ThP₂O₆Cl₂ [P3̄m1]; ML-r2SCAN with spin–orbit coupling; spin-orbit-induced spin splitting in the conduction band: 0.0 meV
Cd4Nb2O9 [P-3m1]; ML-r2SCAN with spin–orbit coupling; spin-orbit-induced spin splitting in the conduction band: 0.0 meV
Ba₆Mg₂Si₃Sn₉O₃₂ [C2/m]; ML-r2SCAN with spin–orbit coupling; spin-orbit-induced spin splitting in the conduction band: 0.0 meV
Fe₂Ti₂O₇ [C2/m]; ML-r2SCAN with spin–orbit coupling; spin-orbit-induced spin splitting in the conduction band: 0.0 meV
Rb₂FeP₂ [Cmcm]; ML-r2SCAN with spin–orbit coupling; spin-orbit-induced spin splitting in the conduction band: 0.0 meV
Ga₂WN₄ [R3̄]; ML-r2SCAN with spin–orbit coupling; spin-orbit-induced spin splitting in the conduction band: 0.0 meV
Pd₂TlF₁₁ [Ibam]; ML-r2SCAN with spin–orbit coupling; spin-orbit-induced spin splitting in the conduction band: 0.0 meV
Pb3(IO3)2Cl4 [C2/c]; ML-r2SCAN with spin–orbit coupling; spin-orbit-induced spin splitting in the conduction band: 0.0 meV
BaInCsF6 [P312]; ML-r2SCAN with spin–orbit coupling; spin-orbit-induced spin splitting in the conduction band: 0.0 meV
Ca₂GeSiN₄ [Pmn2₁]; ML-r2SCAN with spin–orbit coupling; spin-orbit-induced spin splitting in the conduction band: 0.0 meV
AgBTe₂ [Pna2₁]; ML-r2SCAN with spin–orbit coupling; spin-orbit-induced spin splitting in the conduction band: 0.8 meV
HgBeO₂ [Cm]; ML-r2SCAN with spin–orbit coupling; spin-orbit-induced spin splitting in the conduction band: 0.5 meV